ML-r2SCAN+rVV10 with HSE06 band edges gives Se_{P} in diphosphorus triselenide (P2Se3) [C2/m] (growth conditions most conducive to defect formation) (remark: further charges may be stable) a formation energy (charge +1, Fermi level at VBM) of 0.27 eV.